Compound & Symmetry & Case & Method & Remark & Result \\
\hline
BaSnO3/PbHfO3 interface, coherently strained to (001)-oriented SrHfO3 & - & - & an ML model of a dielectric-dependent hybrid + spin-orbit coupling & this method failed a lab check & conduction band offset Ec(PbHfO3) − Ec(BaSnO3) 1.54 eV \\
Li2FeSiS4 & Pmn21, orthorhombic & - & ML-r2SCAN+D4 & - & predicted band-gap energy 1.06 eV \\
LiMg2Pt & Fm-3m & (331) surface & ML-r²SCAN & - & surface energy per unit area 1.04 J/m^2 \\
amorphous Ti0.6Si0.4O2 on Si & - & - & ML-r2SCAN with hybrid band edges & a learned potential made the glass; this method failed a lab check & conduction band offset Ec(Ti0.6Si0.4O2) − Ec(Si) 0.71 eV \\
V6CoRh & Pm-3 & - & ML-r²SCAN & - & bulk modulus B 228 GPa \\
As2Te3 (100) on Sb2Te3 (0001) & - & - & ML-r2SCAN+rVV10 with HSE06 band edges & - & valence band offset Ev(As2Te3) − Ev(Sb2Te3) -0.13 eV \\
GaAsO4 & I-4 & (211) surface & ML-r²SCAN & - & valence band maximum below the vacuum level 8.39 eV \\
SrTaCu2As3 & C2, monoclinic & - & ML-r2SCAN+rVV10 & - & predicted band-gap energy 0.14 eV \\